Estimates for ideal, clean interfaces

Task: estimate the estimated r²SCAN+rVV10 result for Ccce AuSn4(010) covered by Fd-3m ScNi2(110).
Answer: W_sep 2.81 J/m2

Q: What does estimated r²SCAN+rVV10 give for Fm-3m TbTe(100) on P63/mmc Zn(0001)?
A: The W_sep is 0.96 J/m2.

Task: estimate the estimated r²SCAN+rVV10 result for I41/amd HfSiO4(110) covered by Fm-3m SrS(100).
Answer: W_sep 0.48 J/m2

Q: What does estimated r²SCAN+rVV10 give for Fm-3m BaTe(100) covered by P-3m1 Pr2O2Se(0001)?
A: The W_sep is 0.54 J/m2.

Task: estimate the estimated r²SCAN+rVV10 result for Im-3m Cr(110) covered by Pm-3m PdCu3(110).
Answer: W_sep 3.83 J/m2

Task: estimate the estimated r²SCAN+rVV10 result for F-43m AlP(100) covered by I41md TaP(001) (remark: this method failed a lab check: work of separation).
Answer: W_sep 3.15 J/m2

Q: What does estimated r²SCAN+rVV10 give for Pd2Si(0001) covered by Ni(001) (remark: this method has passed no lab check, and failed one on pairs that react)?
A: The W_sep is 3.52 J/m2.

Q: What does estimated r²SCAN+rVV10 give for P4/mbm Ta3B2(110) covered by Fddd TiSi2(010)?
A: The W_sep is 4.08 J/m2.

Task: estimate the estimated r²SCAN+rVV10 result for Pnnm In4Se3(010) covered by Pm-3m LaCd(100) (remark: this method failed a lab check: work of separation).
Answer: W_sep 1.66 J/m2

Q: What does estimated r²SCAN+rVV10 give for P4/mmm BaNb4O6(001) on Pnnm OsP2(101) (remark: this method failed a lab check: work of separation)?
A: The W_sep is 1.63 J/m2.

Q: What does estimated r²SCAN+rVV10 give for IrSi(011) covered by Au(111) (remark: this method has passed no lab check, and failed one on pairs that react)?
A: The W_sep is 2.36 J/m2.

Task: estimate the estimated r²SCAN+rVV10 result for F-43m CdS(110) covered by P4/nmm LaOF(100).
Answer: W_sep 1.17 J/m2